Machine-learning estimates, not calculations

Crystal, Space group, Case, Theory, Remark, Result
monoclinic hafnia, P2_1/c, pair made of Lu on the Hf site and N on the O site, ML-hybrid DFT (HSE06), shallow levels aren't counted, (+/2-) level's depth below the conduction band minimum 3.61 eV
4H-silicon carbide, -, pair made of As on the Si site and Ni on the Si site, ML-predicted hybrid DFT (HSE06), -, pair binding energy for As(Si)^{•} + Ni(Si)′′ → (As(Si)-Ni(Si))′ (energy released on pairing) 0.82 eV